Estimated by a model fitted to DFT

Compound  Functional  Remark  Ideal work of separation (W$_{sep}$) [J/m2]
rhombohedral boron subarsenide (01$\bar{1}$2) with an orthorhombic YGe (001) overlayer  surrogate r2SCAN+rVV10  this method failed a lab check: work of separation  2.32